## ordered RbGa0.5Al0.5Sn2 (space group Cc), Ca substituting for Rb (Ca_{Rb})
ML-r2SCAN with HSE06 band edges results
remark: further charges may be stable
transition level above valence band (0/-1): 0.74 eV

## interface of GaAs0.125P0.625Sb0.25 with In0.9375Al0.0625P, pseudomorphic on GaAs(110)
ML-HSE06 + SOC results
remark: this method failed a lab check
electron barrier from the first layer into the second: -0.33 eV